Calculated results with some random noise added

formula  space group  system  theory  remark  result
BN  F-43m  bromine diffusing interstitially, zinc-blende, singly negative  approximate DFT-r2SCAN  -  3D migration barrier 4.6 eV
GaP  F-43m  vacancy-assisted diffusion of substitutional boron on gallium sites, zinc-blende, triply negative  approximate DFT-r2SCAN  The lowest form's or the saddle's largest moves, in the smaller cell and then in HSE06, add up to over 0.8 Å, so HSE06's value is less sure  3D migration barrier 3.4 eV
AlN  P63mc  C migration by the interstitial mechanism, wurtzite, charge +2  approximate DFT-r2SCAN  -  migration barrier in the (0 0 1) plane 1.43 eV
SrTiO₃  I4/mcm  chromium diffusing interstitially, tetragonal, doubly positive, unpaired electrons: 4  approximate DFT-HSE06  The search reached its limit of time before it had tried every likely hop, so a lower path is likelier than usual; The lowest form's or the saddle's largest moves, in the smaller cell and then in HSE06, add up to over 0.8 Å, so HSE06's value is less sure  3D migration barrier 1.95 eV